Approximate values from a learned model for known or invented materials:

Crystal; Theory; Energy per unit interface area [J/m^2]
LaSe on GaN(0001̄); ML-r2SCAN meta-GGA; 1.32